Estimates from a network trained on simulations for possibly hypothetical materials:

ML-DFT (r2SCAN) run on SrCaH4F8 in Fddd finished: energy offset between the first and second valence bands = 0.002 eV
ML-r2SCAN+rVV10 run on MgHgSb4 in F222 finished: energy offset between the first and second valence bands = 0.176 eV
ML-r2SCAN+rVV10 run on C19H13ScF2N2O2 in Cc finished: energy offset between the first and second valence bands = 0.002 eV
ML-r2SCAN+rVV10 run on Tl2Te2IBr in Cm finished: energy offset between the first and second valence bands = 0.395 eV
ML-DFT (r2SCAN) run on Sr2Hf3CdHg3O12 in P-1 finished: energy offset between the first and second valence bands = 0.007 eV
ML-DFT (r2SCAN) run on lead magnesium fluoride PbMg2F6 in P-31m finished: energy offset between the first and second valence bands = 1.490 eV
ML-r2SCAN+rVV10 run on SeS2F2 in P-1 finished: energy offset between the first and second valence bands = 0.349 eV
ML-DFT (r2SCAN) run on zinc gallium aluminum sulfide ZnGaAlS4 in I-4 finished: energy offset between the first and second valence bands = 0.002 eV
ML-r2SCAN+rVV10 run on Ti2Sn3Mo4W6O40 in P-1 finished: energy offset between the first and second valence bands = 0.003 eV
ML-DFT (r2SCAN) run on cesium barium hydride Cs2BaH4 in I4/mmm finished: energy offset between the first and second valence bands = 0.275 eV
ML-DFT (r2SCAN) run on lithium indium palladium oxide LiInPdO4 in Pnma finished: energy offset between the first and second valence bands = 0.006 eV
ML-r2SCAN+rVV10 run on lead indium iodide Pb2InI5 in P21/c finished: energy offset between the first and second valence bands = 0.005 eV
ML-r2SCAN+rVV10 run on sodium silver calcium chloride Na2AgCaCl5 in Cmc21 finished: energy offset between the first and second valence bands = 0.003 eV
ML-DFT (r2SCAN) run on barium strontium germanide Ba3Sr13Ge8 in Ibam finished: energy offset between the first and second valence bands = 0.005 eV
ML-r2SCAN+rVV10 run on Ga5Te3At5S2 in C2/m finished: energy offset between the first and second valence bands = 0.051 eV
ML-DFT (r2SCAN) run on indium oxide In6O7 in P21/m finished: energy offset between the first and second valence bands = 0.394 eV
ML-r2SCAN+rVV10 run on CsKNa4Tl6Cl12 in C2/m finished: energy offset between the first and second valence bands = 0.086 eV
ML-r2SCAN+rVV10 run on Fr2TaSCl5 in I4mm finished: energy offset between the first and second valence bands = 0.001 eV
ML-DFT (r2SCAN) run on potassium strontium magnesium fluoride K2SrMgF6 in P21/c finished: energy offset between the first and second valence bands = 0.000 eV
ML-r2SCAN+rVV10 run on yttrium indium tin selenide Y2In4Sn3Se3 in P1 finished: energy offset between the first and second valence bands = 0.237 eV
ML-DFT (r2SCAN) run on zirconium rhodium antimonide ZrRhSb in F-43m finished: energy offset between the first and second valence bands = 0.003 eV
ML-DFT (r2SCAN) run on strontium zirconium titanium oxide Sr24ZrTi7O40 in I-4m2 finished: energy offset between the first and second valence bands = 0.001 eV
ML-r2SCAN+rVV10 run on RaBa2(CO3)2F2 in R-3m finished: energy offset between the first and second valence bands = 0.119 eV
ML-r2SCAN+rVV10 run on GeN3TeO2F3 in P1 finished: energy offset between the first and second valence bands = 0.358 eV
ML-DFT (r2SCAN) run on vanadium platinum antimonide V3Pt5Sb5 in C2 finished: energy offset between the first and second valence bands = 0.042 eV
ML-r2SCAN+rVV10 run on C8Li7O9Y in P-1 finished: energy offset between the first and second valence bands = 0.025 eV
ML-DFT (r2SCAN) run on Zn3Bi4O6F6 in I-43m finished: energy offset between the first and second valence bands = 0.000 eV
ML-DFT (r2SCAN) run on LiSr2SiO4F in P21/m finished: energy offset between the first and second valence bands = 0.015 eV
ML-DFT (r2SCAN) run on KAgHfTe2S in Pnma finished: energy offset between the first and second valence bands = 0.136 eV
ML-DFT (r2SCAN) run on K8LaPr3Tl4F32 in P2/m finished: energy offset between the first and second valence bands = 0.000 eV
ML-r2SCAN+rVV10 run on Rb3GdI4Br2 in C2 finished: energy offset between the first and second valence bands = 0.047 eV
ML-DFT (r2SCAN) run on La3IO5 in Cmcm finished: energy offset between the first and second valence bands = 0.013 eV